Output of a DFT surrogate for materials that may not exist (not first-principles results).

Compound  Space group  Case  Functional  Remark  Result
V-terminated cubic perovskite-structured SrVO3(001) covered by TiN(001)  -  -  ML-r2SCAN+rVV10  this method failed a lab check  work of separation 2.07 J/m²
K5La3Y2Mo2O16  P-1  -  ML-DFT-r2SCAN  -  energy of formation -2.85 eV per atom
BaB4O6F2  P-1, #2  -  ML-DFT-HSE06  -  electronic permittivity 2.31
YB2(10-11) with a ScS(100) overlayer  -  -  ML-r2SCAN+rVV10  this method failed a lab check  work of separation 1.41 J/m²
NaSbO3/Sr0.5Pb0.5Hf0.5Ti0.5O3 on CaTiO3(001)  -  -  an ML model of a dielectric-dependent hybrid+SOC  this method failed a lab check  hole barrier from the first layer into the second -2.17 eV
Nb3FeNa11KO16(010)  Cm, #8  -  ML-DFT-r2SCAN  -  ionization potential 3.70 eV
amorphous In55La29Sn16 oxide  -  -  ML-r2SCAN+rVV10  a learned potential made the glass  density 6.59 g/cm³
H18C21SN7  Cm  -  ML-r2SCAN+rVV10  -  predicted band gap 1.20 eV
Ir2Ba2O7  Imm2, #44  -  ML-DFT-r2SCAN  -  energy of formation -1.68 eV per atom
CaMg2Sb2(10-11) with a Sc2O2S(0001) overlayer  -  -  ML-r2SCAN+rVV10  this method failed a lab check  work of separation 0.55 J/m²
LuBiLa2Ga4O12(010)  P1, #1  -  ML-DFT-r2SCAN  -  surface energy 1.21 J/m²
Y3ScN2Te2  P3m1  -  ML-DFT-r2SCAN  -  plasma frequency 2.61 eV
SiBAlOx glass (Si:B:Al = 53:34:13)  -  -  ML-r2SCAN+rVV10  a learned potential made the glass  density 2.13 g/cm³
TiPdGe on InAlAs2(110)  -  -  ML-r2SCAN with HSE06 band edges  this method failed a lab check  electron barrier 0.44 eV
Na2MnPO4F  Pnma, #62  -  ML-r2SCAN+U  -  hole mass 8.9 m_e
AlTa8Nb3  P3m1, #156  -  ML-DFT-r2SCAN  -  predicted band gap 0.00 eV
Pm-3m CsBr(110) on F-43m TiPtGe(110), fit 2  -  -  ML-r2SCAN+rVV10 with HSE06 band edges  -  valence offset (film less substrate) -3.59 eV
MgCa2Sb2  Cmc21, #36  -  ML-DFT-HSE06  -  predicted band gap 1.21 eV
MgB2O4  Cc, #9  -  ML-DFT-r2SCAN  -  mean electron mass 0.59 electron masses
a-Si18.1P8.9B3.3Y2.6O67.2  -  -  ML-r2SCAN+rVV10  a learned potential made the glass  formation energy -2.81 eV/atom
AlZn8Ag4(001)  Pmm2, #25  -  ML-RPBE  -  work function 4.09 eV
Hf2Pd2In  P4/mbm  (111) surface  ML-DFT-r2SCAN  -  surface energy 1.71 J/m²
film of RhGa on Ge(100)  -  -  ML-r2SCAN with HSE06 band edges  this method failed a lab check  electron barrier 0.62 eV
a-GeSb (atomic ratio Ge:Sb = 87:13)  -  -  ML-DFT-HSE06  a learned potential made the glass  predicted gap without tail states 1.44 eV
film of ZrB2 on diamond(100)  -  -  ML-DFT-r2SCAN  -  interface energy 4.56 J/m²
Au(111) with a CaNb2O4(100) overlayer, fit 2  -  -  ML-r2SCAN+rVV10  this method failed a lab check  work of separation 1.67 J/m²
Ir2Co4Ga27Dy9(0001)  P-31m, #162  -  ML-DFT-r2SCAN  -  work function 4.02 eV
Ba3As4O13(110)  P-1, #2  from the bulk band edges  ML-DFT-HSE06  -  ionization potential 7.30 eV
In0.375Ga0.625As0.25Sb0.75/AlAs0.0625Sb0.9375 on ZnTe(001)  -  -  ML-HSE06+SOC  this method failed a lab check  hole barrier from the first layer into the second 0.40 eV
a-GeTeSe (atomic ratio Ge:Te:Se = 3:85:12)  -  -  ML-r2SCAN+rVV10  a learned potential made the glass  Young's modulus 18.4 GPa
Ga3AlO4F4  C2  F migration by the interstitial mechanism, charge: -1, path: the easiest  ML-r2SCAN on a learned potential's paths  -  migration barrier 0.45 eV
rutile-structured MgF2(110) covered by CuAu(101)  -  -  ML-r2SCAN+rVV10  this method failed a lab check  work of separation 0.53 J/m²